A fitted model's guesses for materials that may not exist

1. Mn6SrO11 (space group No. 2): ML-r2SCAN+U and HSE06 strongest infrared line's intensity 2444 km/mol
2. SnAgSrNaTe3S (space group No. 8): ML-r2SCAN+rVV10 and r2SCAN strongest infrared line's intensity 277 km/mol
3. NaLiZnSnS4 (space group I-4): ML-r2SCAN+rVV10 and r2SCAN strongest infrared line's intensity 642 km/mol
4. Rb2PdS2 (space group Immm): ML-r2SCAN+rVV10 and r2SCAN strongest infrared line's intensity 387 km/mol
5. K3SbF8 (space group No. 186): ML-DFT-r2SCAN strongest infrared line's intensity 508 km/mol
6. LuScAs2O8 (space group No. 119): ML-DFT-r2SCAN strongest infrared line's intensity 3117 km/mol
7. Ca2CuH2Se4O12 (space group No. 2): ML-r2SCAN and HSE06 strongest infrared line's intensity 2939 km/mol
8. Sn5O2(AsO4)2 (space group P-1): ML-DFT-r2SCAN strongest infrared line's intensity 1780 km/mol